Predictions of a model fitted to DFT for possibly hypothetical materials.

Calculations on the (0001) surface of ScPt2O6 (P-31m) with ML-r2SCAN yield a work function of 7.02 eV. With ML-r2SCAN, we obtain for a KNdTe₂(101̄7) slab (R3̄m, rhombohedral) (remark: 4f levels left out) an ionization energy of 4.59 eV. Calculations on C13H7Cl3O2 (P212121) with ML-r²SCAN+rVV10 yield a mean lattice thermal conductivity with one isotope of each element at 300 K by the Boltzmann equation in r2SCAN of 1.20 W/(m K). With an ML model of a dielectric-dependent hybrid with spin–orbit coupling, we obtain for the junction between β-AlInₓGa₁₋ₓO₃ (x = 0.25) and β-(InₓGa₁₋ₓ)₂O₃ (x = 0.125), coherently strained to (2̄01)-oriented β-AlIn₀.₅Ga₀.₅O₃ (remark: this method failed a lab check) a hole barrier from the first layer into the second of -0.17 eV. Calculations on migration of the nickel interstitial in NiS (nickel sulphide) (P4₂/m, tetragonal) (ion charge: 2, path: the easiest) with ML-HSE06 on a learned potential's paths yield a migration barrier of 0.53 eV. With ML-r2SCAN, we obtain for GaBi₄AsPd₁₆ (Pmmm, orthorhombic) a plasma frequency of 3.31 eV. Calculations on Sr₂CaMg₂HgPbSe₇ (P2₁, monoclinic) with ML-r²SCAN+rVV10 yield an energy of formation of -1.53 eV/atom. With ML-r2SCAN, we obtain for InAs (001) contacted by ScPt₃ an interface energy of 0.73 J/m². With ML-r²SCAN+rVV10, we obtain for melt-quenched amorphous Ga₂₅.₇Zn₁₇.₉O₅₆.₄ (remark: a learned potential made the glass) a formation energy of -1.84 eV/atom. Calculations on a cubic CdTe (110)/cubic Rb₂O (111) heterostructure with ML-r²SCAN+rVV10 with HSE06 band edges yield a valence offset (film less substrate) of -0.99 eV. With ML-r2SCAN, we obtain for Sr₂Nb₄GaAs₃ (P4̄m2, tetragonal) a plasma frequency of 3.02 eV. Calculations on a SrY₂ZrO₆(001) slab (P2₁/c, monoclinic) (from the bulk band edges) with ML-HSE06 yield an ionization energy of 5.49 eV. Calculations on silicon substituting for aluminum (Si_Al) in AgMg₂AlSe₄ (Cm, monoclinic) (at the allowed chemical potentials that minimize its formation energy) with ML-r²SCAN+rVV10 with HSE06 band edges (remark: further charges may be stable) yield a formation energy with Fermi level in mid gap of 0.99 eV. With ML-r²SCAN+U, we obtain for MgTaNbV₂O₁₀ (C2/c, monoclinic) a shear modulus of 63 GPa. With ML-r2SCAN, we obtain for a neutral phosphorus-site vacancy (V_P) in Hf₂Ti₆ZnBi₃P₂ (P4/mmm, tetragonal) (P-rich conditions) a defect formation energy of 4.08 eV. With ML-r2SCAN, we obtain for Cs₃TeF₈ (I4̄2m, tetragonal) an energy of formation of -2.56 eV/atom.